ML-r²SCAN+rVV10 gives monolayer HfSe2 on Zr(0001) a work per unit area to rigidly separate the interface of 2.17 J/m2.

ML-r²SCAN+rVV10 gives Ba₂LaInTe₅ (Cmc2₁) (T/K = 300) an isotope-pure lattice thermal conductivity (LTC) of 1.09 W/(m K).

ML-r²SCAN+rVV10 predicts that a TlBr (110)/Sr₂Ta₂O₇ (010) junction (remark: this method failed a lab check) has an ideal work of separation of 0.58 J/m2.

an ML model of the study of adsorption in HSE06 (starting from r²SCAN's structures) gives the V₃B₄ (0 0 1) surface (Immm) an E_ads(H) from HSE06 of -0.99 eV.